Surrogate-model predictions

Crystal & Space group & Case & Functional & Migration barrier [eV] \\
\hline
SiC & P6$_3$mc, No. 186 & diffusion of the $\mathrm{Sr_{Si}}$-$\mathrm{V_{Si}}$ complex, 4H, doubly positive & ML-predicted r2SCAN meta-GGA & 4.9 \\
hafnium oxide (HfO$_2$) & Pca2$_1$, No. 29 & $\mathrm{Re_{i}}$ diffusion, polar orthorhombic, singly positive & surrogate r2SCAN meta-GGA & 2.69 \\